Estimates for ideal, clean interfaces

Fd-3m Si(110) on P-3m1 CaMg2As2(0001) by estimated r2SCAN+rVV10 → work per unit area to separate the interface into two free surfaces 1.1 J m⁻²
Ti$_5$Se$_4$(100)/ZnSe(110) interface by estimated r2SCAN+rVV10 (remark: this method failed a lab check: work of separation) → work per unit area to separate the interface into two free surfaces 0.3 J m⁻²
Im-3m Mo(110) on Pm-3m Ca3PN(110) by estimated r2SCAN+rVV10 (remark: this method failed a lab check: work of separation) → work per unit area to separate the interface into two free surfaces 1.06 J m⁻²
P-3m1 PtS2(0001) on C2221 Y3TaO7(110) by estimated r2SCAN+rVV10 → work per unit area to separate the interface into two free surfaces 0.66 J m⁻²
Ti$_2$GaC(10-10)/AuZn(110) interface by estimated r2SCAN+rVV10 → work per unit area to separate the interface into two free surfaces 2.35 J m⁻²
Al(111) on NiGe(111) (MnP structure) by estimated r2SCAN+rVV10 (remark: this method has passed no lab check, and failed one on pairs that react) → reversible work per unit area to separate the interface into two free surfaces 2.08 J m⁻²
Pnnm Pd2B(101) on Pnma LaBO3(100) by estimated r2SCAN+rVV10 (remark: this method failed a lab check: work of separation) → work per unit area to separate the interface into two free surfaces 0.84 J m⁻²
Pm-3n Nb3Au(100) on Fm-3m NbC(100) by estimated r2SCAN+rVV10 → work per unit area to separate the interface into two free surfaces 3 J m⁻²
Tc(10-10)/CaTiO$_3$(010) interface by estimated r2SCAN+rVV10 (remark: this method failed a lab check: work of separation) → work per unit area to separate the interface into two free surfaces 2.01 J m⁻²
Na$_2$PtO$_2$(010)/MnF$_2$(101) interface by estimated r2SCAN+rVV10 → work per unit area to separate the interface into two free surfaces 0.96 J m⁻²
MoB$_2$(10-14)/AlTi$_4$N$_3$(0001) interface by estimated r2SCAN+rVV10 → work per unit area to separate the interface into two free surfaces 5.08 J m⁻²
SrAg$_5$(0001)/SmRh(111) interface by estimated r2SCAN+rVV10 → work per unit area to separate the interface into two free surfaces 2.24 J m⁻²